Values estimated by a neural network.

With ML-r2SCAN+rVV10 and r2SCAN, we obtain for Ag1 Ga3 P2 Se2 (No. 115) a largest longitudinal g of 13 mV m/N.
Calculations on Hg1 Te5 Zn4 (No. 156) with ML-r2SCAN+rVV10 and r2SCAN yield a largest longitudinal g of 15 mV m/N.
Calculations on MgZnS2 (R3m) with ML-r2SCAN meta-GGA yield a largest longitudinal g of 56 mV m/N.
With ML-r2SCAN meta-GGA, we obtain for Be4 Hg4 Se1 Te7 (No. 18) a largest longitudinal g of 11 mV m/N.
Calculations on Mg3 S1 Se2 (No. 9) with ML-r2SCAN+rVV10 and r2SCAN yield a largest longitudinal g of 101 mV m/N.
Calculations on Cu4 Fe1 S7 Sn2 (No. 5) with ML-r2SCAN and PBEsol+U yield a largest longitudinal g of 7 mV m/N.
With ML-r2SCAN+rVV10 and r2SCAN, we obtain for H1 K3 O1 S4 W1 (No. 31) a largest longitudinal g of 89 mV m/N.
With ML-r2SCAN meta-GGA, we obtain for In3 La1 O12 Sc4 (No. 6) a largest longitudinal g of 17 mV m/N.